Estimates for ideal, clean interfaces

Compound; Theory; Remark; Result
trigonal Co2AlSi2(0001)/hexagonal TiSe(10-10) interface; ML-predicted r²SCAN+rVV10; -; separation work 1.3 J/m^2
cubic LaRh2(111)/cubic LaRu2(111) interface; ML-predicted r²SCAN+rVV10; -; separation work 3.3 J/m^2
Fm-3m Pd(111) on Cc Cu2GeS3(010); ML-predicted r²SCAN+rVV10; this method failed a lab check: work of separation; separation work 2.1 J/m^2
hexagonal Sm(0001)/tetragonal Ta3B2(110) interface; ML-predicted r²SCAN+rVV10; -; separation work 3.7 J/m^2
P63/mmc MoS2(0001) on I-42d CuInTe2(103); ML-predicted r²SCAN+rVV10; -; separation work 0.2 J/m^2
rock-salt TbTe(100)/zinc-blende ZnTe(100) interface; ML-predicted r²SCAN+rVV10; this method failed a lab check: work of separation; separation work 0.9 J/m^2
tetragonal TaAs(001)/orthorhombic Ti6Ge5(110) interface; ML-predicted r²SCAN+rVV10; -; separation work 3.6 J/m^2
P6/mmm LaZn5(10-10) on Cmcm SnSe(010); ML-predicted r²SCAN+rVV10; this method failed a lab check: work of separation; separation work 1.3 J/m^2
L12 VRh3(111)/hexagonal Re(0001) interface; ML-predicted r²SCAN+rVV10; -; separation work 6.1 J/m^2
cubic La(100)/spinel MgSc2S4(110) interface; ML-predicted r²SCAN+rVV10; this method failed a lab check: work of separation; separation work 1.7 J/m^2
trigonal Sc2C(01-11)/orthorhombic CaBr2(010) interface; ML-predicted r²SCAN+rVV10; this method failed a lab check: work of separation; separation work 0.5 J/m^2
tetragonal SnO2(101)/trigonal CaCd2Sb2(01-11) interface; ML-predicted r²SCAN+rVV10; -; separation work 1.3 J/m^2
AuCu3-type TmIn3(110)/cubic SiC2N4(110) interface; ML-predicted r²SCAN+rVV10; this method failed a lab check: work of separation; separation work 1.3 J/m^2
rhombohedral TlBiTe2(0001)/tetragonal SnO2(110) interface; ML-predicted r²SCAN+rVV10; -; separation work 0.6 J/m^2
B2 TiRe(110)/tetragonal ZrH2(101) interface; ML-predicted r²SCAN+rVV10; -; separation work 3.4 J/m^2
orthorhombic Co2Si(101)/D0a TaNi3(100) interface; ML-predicted r²SCAN+rVV10; -; separation work 4.9 J/m^2
P63/mmc Re(0001) on Pnma LaRhO3(110); ML-predicted r²SCAN+rVV10; this method failed a lab check: work of separation; separation work 2.9 J/m^2
I4/mcm Mo5Ge3(100) on Pm-3m YZn(100); ML-predicted r²SCAN+rVV10; -; separation work 2.9 J/m^2
F-43m GaAs(100) on Immm K2PtS2(001); ML-predicted r²SCAN+rVV10; -; separation work 0.3 J/m^2
Fm-3m ScSe(100) on P63/mmc Zr(0001); ML-predicted r²SCAN+rVV10; -; separation work 2.2 J/m^2
tetragonal Cr5B3(001)/tetragonal BiOF(001) interface; ML-predicted r²SCAN+rVV10; this method failed a lab check: work of separation; separation work 1.6 J/m^2
tetragonal Sn(100)/cubic PtP2(110) interface; ML-predicted r²SCAN+rVV10; this method failed a lab check: work of separation; separation work 1.7 J/m^2
AlB2-type ThNi2(10-10)/cubic CoSi(100) interface; ML-predicted r²SCAN+rVV10; -; separation work 3.9 J/m^2
cubic NiMnSb(100)/rhombohedral RbPrSe2(10-11) interface; ML-predicted r²SCAN+rVV10; this method failed a lab check: work of separation; separation work 0.9 J/m^2
C2/m Nb2Se(001) on P6222 TaGe2(10-10); ML-predicted r²SCAN+rVV10; -; separation work 2 J/m^2
rhombohedral Bi(0001)/cubic InSb(111)A interface; ML-predicted r²SCAN+rVV10; this method failed a lab check: work of separation; separation work 0.5 J/m^2
tetragonal CoGa3(111)/hexagonal BeO(10-10) interface; ML-predicted r²SCAN+rVV10; this method failed a lab check: work of separation; separation work 0.7 J/m^2
Fm-3m NbN(100) on P-6m2 MoP(10-10); ML-predicted r²SCAN+rVV10; -; separation work 3.2 J/m^2
Fd-3m Ca2Ta2O7(100) on Fm-3m SrTe(100); ML-predicted r²SCAN+rVV10; -; separation work 0.6 J/m^2
monoclinic LaTaO4(001)/tetragonal CaHCl(001) interface; ML-predicted r²SCAN+rVV10; -; separation work 0.4 J/m^2
hexagonal Tb(0001)/rhombohedral Sr2NI(0001) interface; ML-predicted r²SCAN+rVV10; this method failed a lab check: work of separation; separation work 0.8 J/m^2
Hf(0001) on Sc-ended ScB2(11−21) (aluminium diboride structure); ML-predicted r²SCAN+rVV10; this method has passed no lab check, and failed one on pairs that react; ideal work of separation (W_sep) 2.7 J/m^2